## RbGeON in Pca2₁, No. 29
ML-r2SCAN results
hole mass: 4 m_e

## melt-quenched amorphous Ga₀.₃₇Ta₀.₂₉Sn₀.₁₈Si₀.₁₆Ox
ML-r2SCAN+rVV10 results
remark: a learned potential made the glass
Young's modulus: 94 GPa

## Ba₃Bi₂Al₂O₃ in R32, No. 155, (01-12) face, from the bulk band edges
ML-HSE06 results
ionization potential: 3.5 eV

## V₂CrMoO₁₁ in P1, No. 1
ML-r2SCAN results
bulk modulus: 46 GPa

## PrMoO₄Cl in P2₁/c, No. 14
ML-r2SCAN results
remark: without LO-TO splitting
top optical phonon: 976 cm⁻¹

## stack of two HfTeS monolayers
ML-r2SCAN+rVV10 results
remark: this method failed a lab check
work of separation: 0.28 J/m²

## CaSnF4 in P-1, (001) surface
ML-r2SCAN+U results
ionization potential: 6.1 eV

## RhPb₂/SiGe(001) stack
ML-r2SCAN with HSE06 band edges results
remark: this method failed a lab check
electron barrier: 0.8 eV

## SiC in P63mc, F on C's site
ML-HSE06 results
remark: further charges may be stable
transition level above valence band (0/-1): 2.9 eV

## β-AlIn0.25Ga0.75O3/β-Al1.25In0.25Ga0.5O3 on β-Al0.5Ga1.5O3(010)
an ML model of a dielectric-dependent hybrid + spin-orbit coupling results
remark: this method failed a lab check
hole barrier from the first layer into the second: 0.1 eV

## orthorhombic Sr₂Ta₂O₇(010) with a TiO₂(112) (I4₁/amd) overlayer, coincidence cell 2
ML-r2SCAN+rVV10 results
remark: this method failed a lab check
work of separation: 0.7 J/m²

## SnH₆S₂Cl₆ in P321, No. 150, (10-10) face
ML-r2SCAN+rVV10 results
surface energy: 0.1 J/m²